Surrogate-model predictions

Task: estimate the ML-r2SCAN+rVV10 result for the zircon-type CaCrO4 (110)/β-Ba2TiO4 (010) interface.
Answer: interface separation energy 0.99 J m⁻²

Q: What does ML-r2SCAN+rVV10 give for LaAlO3 (10−14) covered by Ir (111) (remark: this method failed a lab check: a work of adhesion's change between two substrates)?
A: The work of interfacial separation per unit area is 1.45 J m⁻².

Q: What does ML-r2SCAN+rVV10 give for the hexagonal WN (10-10)/tetragonal HgCdTe2 (001) [zincblende (100)] interface (remark: this method failed a lab check: work of separation)?
A: The interface separation energy is 0.39 J m⁻².

Q: What does ML-r2SCAN+rVV10 give for the orthorhombic FeAl3Si2 (110)/hexagonal Na3P (0001) interface (remark: this method failed a lab check: work of separation)?
A: The interface separation energy is 1.09 J m⁻².

Q: What does ML-r2SCAN+rVV10 give for C2/m NbSb2(20-1) on Fm-3m La(111)?
A: The interface separation energy is 2.46 J m⁻².

Q: What does ML-r2SCAN+rVV10 give for the orthorhombic Zr2Se (100)/TiO2 (110) (P4_2/mnm) interface (remark: this method failed a lab check: work of separation)?
A: The interface separation energy is 1.21 J m⁻².

Task: estimate the ML-r2SCAN+rVV10 result for Fm-3m MnO(100) on F-43m InAs(110).
Answer: interface separation energy 0.56 J m⁻²

Task: estimate the ML-r2SCAN+rVV10 result for Fm-3m Pd(100) on Im-3m W(100).
Answer: interface separation energy 5.23 J m⁻²

Q: What does ML-r2SCAN+rVV10 give for the hexagonal perovskite Ba5Nb4O15 (0001)/rhombohedral LiCoO2 (0001) interface?
A: The interface separation energy is 2.02 J m⁻².

Task: estimate the ML-r2SCAN+rVV10 result for Fm-3m Ag(111) on R-3c IrF3(10-14) (remark: this method failed a lab check: work of separation).
Answer: interface separation energy 1.84 J m⁻²

Task: estimate the ML-r2SCAN+rVV10 result for the tetragonal CuAu (101)/tetragonal Pt3Ge (101) interface.
Answer: interface separation energy 2.8 J m⁻²

Task: estimate the ML-r2SCAN+rVV10 result for the cubic BaSnO3 (110)/orthorhombic BiInO3 (010) interface.
Answer: interface separation energy 2.55 J m⁻²

Q: What does ML-r2SCAN+rVV10 give for the trigonal MgBr2 (0001)/rhombohedral Sb2Te3 (0001) interface?
A: The interface separation energy is 0.2 J m⁻².

Task: estimate the ML-r2SCAN+rVV10 result for the orthorhombic Cu3Ge (100)/hexagonal TiB2 (0001) interface.
Answer: interface separation energy 4.31 J m⁻²

Task: estimate the ML-r2SCAN+rVV10 result for Cmcm TaB(001) on R-3m Sb(0001).
Answer: interface separation energy 1.91 J m⁻²

Task: estimate the ML-r2SCAN+rVV10 result for the fluorite ThO2 (110)/cubic BaSnO3 (110) interface.
Answer: interface separation energy 1.52 J m⁻²